ML-r2SCAN meta-GGA gives orthorhombic GaNbO₄ (gallium orthoniobate) (space group Cmcm, No. 63) (300 K) a lattice thermal conductivity κ_l in the absence of isotopic disorder of 10 W m⁻¹ K⁻¹.
ML-r2SCAN+rVV10 gives Na2Pb2ZrTe5 (space group P41) (temperature: 300) a lattice contribution to the thermal conductivity at 300 K (directional average, single isotope per element, r2SCAN + BTE) of 0.6 W m⁻¹ K⁻¹.
ML-r2SCAN meta-GGA gives triclinic Gd₃AlTiS₇ (space group P1, No. 1) (300 K) a lattice thermal conductivity κ_l in the absence of isotopic disorder of 1.6 W m⁻¹ K⁻¹.
ML-r2SCAN meta-GGA gives orthorhombic Al₅As₃S₃ (space group Pmm2, No. 25) a lattice contribution to the thermal conductivity at 300 K (directional average, single isotope per element, r2SCAN + BTE) of 22 W m⁻¹ K⁻¹.
ML-r2SCAN+rVV10 gives Li2ZnSnS4 (space group Pc) (temperature: 300) a lattice contribution to the thermal conductivity at 300 K (directional average, single isotope per element, r2SCAN + BTE) of 8 W m⁻¹ K⁻¹.
ML-r2SCAN+rVV10 gives rhombohedral CsBiO₂ (space group R3̄m, No. 166) (300 K) a lattice thermal conductivity κ_l in the absence of isotopic disorder of 2.4 W m⁻¹ K⁻¹.
ML-r2SCAN+rVV10 predicts that cubic Sr₃As₂ (tristrontium diarsenide) (space group F4̄3m, No. 216) (300 K) has a lattice thermal conductivity κ_l in the absence of isotopic disorder of 2.5 W m⁻¹ K⁻¹.
ML-r2SCAN meta-GGA gives ThSn2O6 (space group C2/c) (at 300 K) a lattice thermal conductivity κ_l in the absence of isotopic disorder of 7 W m⁻¹ K⁻¹.
ML-r2SCAN+rVV10 gives Rb2SiTe3 (space group C2/m) (temperature: 300) a lattice contribution to the thermal conductivity at 300 K (directional average, single isotope per element, r2SCAN + BTE) of 0.4 W m⁻¹ K⁻¹.
ML-r2SCAN meta-GGA gives tetragonal CaSrF₄ (space group I4₁/amd, No. 141) (300 K) a lattice thermal conductivity κ_l in the absence of isotopic disorder of 5 W m⁻¹ K⁻¹.
ML-r2SCAN+U gives rhombohedral Ba₃Pb₂O₈ (space group R3̄m, No. 166) (300 K) a lattice thermal conductivity κ_l in the absence of isotopic disorder of 1.0 W m⁻¹ K⁻¹.
ML-r2SCAN meta-GGA gives rhombohedral Tm₆WO₁₂ (space group R3̄, No. 148) (300 K) a lattice thermal conductivity κ_l in the absence of isotopic disorder of 4 W m⁻¹ K⁻¹.